# Learned estimates of DFT results for known or invented materials (not calculations)

crystal, space group, case, functional, remark, result
triclinic Nb₂Se₉, P1̄, N dopant on a Se site, ML-HSE, further charges may be stable, transition level above valence band (+1/0) 0.35 eV
cubic Ti₁₇NbAlFe₃, Pm3̄m, -, ML-r²SCAN, -, formation energy 0.00 eV per atom